Estimated by a model fitted to DFT

cubic ZrRu(100) covered by cubic YbHg(110) was studied in surrogate r2SCAN+rVV10, where its work of separation equals 3.08 J/m².
tetragonal Sn(101) covered by trigonal Sc2C(01-11) was studied in surrogate r2SCAN+rVV10, where its work of separation equals 2 J/m².
Within surrogate r2SCAN+rVV10, tetragonal Nb5Si3(110) covered by B2 YAg(111) is found to have a work of separation of 2.78 J/m².
R-3m Y2C(10-14) on Pm-3n Nb3Au(110) was studied in surrogate r2SCAN+rVV10, where its work of separation equals 2.86 J/m².